# Estimates from a network trained on simulations for known or invented materials (not calculations)

We ran ML-r2SCAN with HSE06's shift on melt-quenched amorphous boron potassium silicon oxide (K/(B+K+Si) = 0.31, Si/(B+K+Si) = 0.14) (remark: a learned potential made the glass; this method failed a lab check) and found that its estimated Tauc gap is 6.63 eV.
We ran ML-r2SCAN on an O dopant on a B site (O_B) in hexagonal boron nitride (space group No. 194) (remark: further charges may be stable) and found that its E(0/-1) - E_VBM is 3.22 eV.
We ran ML-r2SCAN+rVV10 on monoclinic Y4BiAsTe2 (space group No. 10) and found that its modulus of elasticity in shear is 41.2 GPa.
When trigonal ZnSiTe3 (space group No. 162) is calculated with ML-r2SCAN+rVV10, without spin-orbit coupling, averaged at 300 K, over all directions, the mean hole effective mass mh* is 0.48 m0.
We ran ML-r2SCAN+rVV10 with HSE06 band edges on single-layer WSSe (Se side down) supported on Al(100) (remark: this method failed a lab check) and found that its electron injection barrier is 1.07 eV.
We ran ML-r2SCAN+rVV10 on the Bi_Zn–Zn_Bi double antisite in hexagonal Sr2Zn2Bi2O (space group No. 194) (charge: 0) and found that its swap energy ΔE_swap for two nearby atoms is 2.87 eV.
When melt-quenched amorphous zirconium titanium tungsten oxide (Ti/(Zr+Ti+W) = 0.16, W/(Zr+Ti+W) = 0.1) is calculated with ML-r2SCAN+rVV10 (remark: a learned potential made the glass), the elastic modulus is 123 GPa.
When the Ir(111)–Sr-terminated SrHfO3(010) interface is calculated with ML-r2SCAN+rVV10 with HSE06 band edges, the electron injection barrier is 2.98 eV.
When a neutral Sr monovacancy (V_Sr) in orthorhombic strontium metatantalate (space group No. 55) (at the Sr-rich extreme) is calculated with ML-r2SCAN, the E_f is 10.84 eV.
We ran ML-r2SCAN with HSE06 band edges on the interface between CuAl2 and BAs(001) (remark: this method failed a lab check) and found that its electron injection barrier is 1.27 eV.
When the interface between LaSi and GaAs(110) is calculated with ML-r2SCAN, the areal energy density of the interface is -0.75 J m-2.
When monoclinic Ca4Ni3Ag2Rh3Au2 (space group No. 10) is calculated with ML-r2SCAN, the estimated band gap Eg is 0.00 eV.
We ran ML-r2SCAN+rVV10 on P6_3mc Ru7B3(11-20)/I-42d CuGaSe2(101) (remark: this method failed a lab check) and found that its ideal work of separation is 2.27 J m-2.
When β-Al0.25In0.25Ga1.5O3/β-Ga1.25Al0.75O3 grown on β-Al0.75Ga1.25O3(−201) is calculated with an ML model of a dielectric-dependent hybrid with spin–orbit coupling (remark: this method failed a lab check), the ΔEv (β-Al0.25In0.25Ga1.5O3 relative to β-Al0.75Ga1.25O3) is 0.30 eV.
We ran ML-r2SCAN on the (041) surface plane of orthorhombic La2FeB10 (space group No. 55) and found that its E_vac − EF is 3.72 eV.
We ran ML-r2SCAN+rVV10 with HSE06 band edges on single-layer ZrS3 supported on Cu(110) (remark: this method failed a lab check) and found that its electron injection barrier is 0.22 eV.
When monoclinic Hf2Sn3GeO12 (space group No. 7) is calculated with ML-r2SCAN, the lattice contribution to the thermal conductivity at room temperature (directional average, single isotope per element, r2SCAN + BTE) is 8.6 W m⁻¹ K⁻¹.
We ran ML-r2SCAN on Y2MgPtO6 (space group R3) and found that its bulk modulus is 156 GPa.
When monoclinic Na3Ba2USe6 (space group No. 12) is calculated with ML-HSE06, the estimated band gap Eg is 2.26 eV.
We ran ML-r2SCAN on the (01-15) surface plane of rhombohedral SrRhZnGa (space group No. 160) and found that its energy of adsorption of H2O (r²SCAN meta-GGA) is -0.77 eV.
When monoclinic Tl6Fe2O5 (space group No. 8) is calculated with ML-r2SCAN+U, the average electron effective mass is 0.53 m0.
We ran ML-r2SCAN+rVV10 on hexagonal Sc3Zr2Sb3 (space group No. 193) and found that its ΔHf is -0.94 eV atom⁻¹.
When Ba0.5Pb0.5Hf0.25Ti0.75O3/NaTaO3 grown on GdScO3(001) is calculated with an ML model of a dielectric-dependent hybrid with spin–orbit coupling (remark: this method failed a lab check), the ΔEv (Ba0.5Pb0.5Hf0.25Ti0.75O3 relative to NaTaO3) is 0.87 eV.
When monoclinic KCo3(HPO4)2(PO4) (space group No. 15) is calculated with ML-r2SCAN+U, the effective mass of holes is 13.1 m0.
We ran ML-r2SCAN+rVV10 with HSE06 band edges on single-layer SnSe supported on Ni(110) (remark: this method failed a lab check) and found that its electron injection barrier is 0.59 eV.
We ran ML-r2SCAN+rVV10 with HSE06 band edges on the Fm-3m SrF2(110)/P2_1/m ZrSe3(001) interface and found that its ΔEv (SrF2 relative to ZrSe3) is -2.86 eV.
When Na6Sc4SnO11 (space group P1) is calculated with ML-r2SCAN, the lattice contribution to the thermal conductivity at room temperature (directional average, single isotope per element, r2SCAN + BTE) is 4.7 W m⁻¹ K⁻¹.
We ran ML-r2SCAN+rVV10 on F-43m SiGe(110)/P6_3mc ZnS(0001)A [4H polytype] (remark: this method failed a lab check) and found that its ideal work of separation is 1.56 J m-2.
We ran ML-r2SCAN with HSE06 band edges on B vacancy in YB3O6 (space group Ibam) (in the growth that favours it most) (remark: further charges may be stable) and found that its E_form (EF at midgap) is 1.64 eV.
We ran ML-r2SCAN+rVV10 on C14H12MnN2O4S (space group P-1) and found that its average electron effective mass is 6.0 m0.
When tetragonal Sr2Cu3O4Cl2 (space group No. 139) is calculated with ML-PBEsol+U, the electronic part of the relative permittivity (εel) is 4.83.
We ran ML-r2SCAN on the Pb_Ca–Ca_Pb double antisite in tetragonal Ca8Mn4Pb6N3 (space group No. 141) (charge: 0) and found that its swap energy ΔE_swap for two nearby atoms is 2.88 eV.